Estimated by a model fitted to DFT

crystal	space group	system	functional	remark	result
4H-SiC	-	Mo incorporated on the Si sublattice neighboring Ge incorporated on the Si sublattice	surrogate HSE	-	binding energy (positive if they attract) (Ge_Si(0) + Mo_Si(+1) → Ge_Si–Mo_Si(+1)) 0 eV
C	Fd-3m	Co on C's site next to Sn on C's site	estimated HSE	-	binding energy (positive if they attract) (between neutral defects) -0.02 eV
zinc-blende CdTe	-	W$_{\mathrm{i}}$ diffusion, triply positive	ML-estimated HSE	-	migration barrier 1.41 eV
HfSiO$_{4}$	I4$_{1}$/amd	interstitial N atom neighboring Sn incorporated on the Si sublattice	surrogate HSE	shallow levels aren't counted	transition level above valence band (+2/+1) 1.84 eV